Surrogate-model predictions

compound	functional	remark	result
Fm-3m NiSi2(111) on a P42/mnm RuO2(110) substrate	ML-estimated r2SCAN+rVV10	-	work of separation (WoS) 2.6 J m⁻²
P63/mmc Ru(10-11) on P63/mmc Ti2AlN(0001)	ML-estimated r2SCAN+rVV10	-	work of separation (WoS) 6.4 J m⁻²
P63/mmc RhTe(10-10) on a P63/mmc Pt2Si3(10-10) substrate	ML-estimated r2SCAN+rVV10	-	work of separation (WoS) 1.3 J m⁻²
Cmcm Nb2B3(010) on a R-3m As(0001) substrate	ML-estimated r2SCAN+rVV10	-	work of separation (WoS) 2.4 J m⁻²
C2/m Sc2Si2O7(110) on a R-3m YOF(0001) substrate	ML-estimated r2SCAN+rVV10	-	work of separation (WoS) 1 J m⁻²
P4/mbm Nb3Si2(111) on Pnma TlF3(010)	ML-estimated r2SCAN+rVV10	this method failed a lab check: work of separation	work of separation (WoS) 5.1 J m⁻²
C2/m Ni3Sn4(100) on an I41/amd Sn(100) substrate	ML-estimated r2SCAN+rVV10	-	work of separation (WoS) 2.1 J m⁻²
Fm-3m Co2FeAl(111) on a P-3m1 La2O2Se(0001) substrate	ML-estimated r2SCAN+rVV10	this method failed a lab check: work of separation	work of separation (WoS) 2.4 J m⁻²
Pm-3m HfIr3(110) on a Pm-3m ScPt(110) substrate	ML-estimated r2SCAN+rVV10	-	work of separation (WoS) 4.5 J m⁻²
Fd-3m LaPt2(111) on P-3m1 Tm2O2S(0001)	ML-estimated r2SCAN+rVV10	this method failed a lab check: work of separation	work of separation (WoS) 1.7 J m⁻²
P21212 Pd7Se4(010) on Fm-3m Cu(111)	ML-estimated r2SCAN+rVV10	-	work of separation (WoS) 2.4 J m⁻²
Pm-3m PrHg(111) on P42/n Ag4SiO4(110)	ML-estimated r2SCAN+rVV10	this method failed a lab check: work of separation	work of separation (WoS) 2.8 J m⁻²
Li(110) coating on RhSi(001)	ML-estimated r2SCAN+rVV10	this method has passed no lab check, and failed one on pairs that react	interfacial cleavage energy 2.3 J m⁻²
R-3c NdAlO3(11-20) on a Fddd Sc2S3(001) substrate	ML-estimated r2SCAN+rVV10	-	work of separation (WoS) 1 J m⁻²
In(101) coating on Pb-terminated PbTiO3(100)	ML-estimated r2SCAN+rVV10	this method failed a lab check: a work of adhesion's change between two substrates	interfacial cleavage energy 0.5 J m⁻²
Pca21 ZrO2(100) on a P-421m BaS3(001) substrate	ML-estimated r2SCAN+rVV10	-	work of separation (WoS) 0.6 J m⁻²
Immm Ti3B4(001) on a Fd-3m LaPt2(110) substrate	ML-estimated r2SCAN+rVV10	-	work of separation (WoS) 3.3 J m⁻²
Ta(110) coating on V-terminated V2AlC(0001)	ML-estimated r2SCAN+rVV10	this method has passed no lab check, and failed one on pairs that react	interfacial cleavage energy 5.2 J m⁻²
Fm-3m Fe3Si(111) on an I41md NbAs(103) substrate	ML-estimated r2SCAN+rVV10	-	work of separation (WoS) 3.1 J m⁻²
I-4 Ni3P(110) on P-3m1 SrMg2As2(0001)	ML-estimated r2SCAN+rVV10	this method failed a lab check: work of separation	work of separation (WoS) 1.3 J m⁻²
Immm CsS(010) on a Pnma TlAgTe(001) substrate	ML-estimated r2SCAN+rVV10	-	work of separation (WoS) 0.6 J m⁻²
Pnnm CrB4(101) on Fd-3m NdPt2(100)	ML-estimated r2SCAN+rVV10	-	work of separation (WoS) 3.5 J m⁻²
Pm-3m HoTl(110) on P6/mmm YCu5(10-10)	ML-estimated r2SCAN+rVV10	-	work of separation (WoS) 2.5 J m⁻²
Fm-3m HfO2(111) on a 4H SiC(0001)B substrate	ML-estimated r2SCAN+rVV10	-	work of separation (WoS) 2.2 J m⁻²